Surrogate-model predictions

Au in place of one C atom paired with a Li_i interstitial in 4H-SiC [P63mc] was studied in ML-HSE06, where its association energy for Au_C(0) + Li_i(+1) → Au_C–Li_i(+1) equals 0.9 eV.

Within ML-estimated r2SCAN, migration of the vanadium interstitial in silicon dioxide (SiO2) [P3221] (α-quartz, charge state +1) is found to have a migration barrier of 0.41 eV.